Estimates for ideal, clean interfaces

body-centered cubic Nb(110) deposited on β-Zr2N2S(0001); ML-r2SCAN+rVV10 (remark: this method failed a lab check: work of separation); W_sep: 3.28 J/m2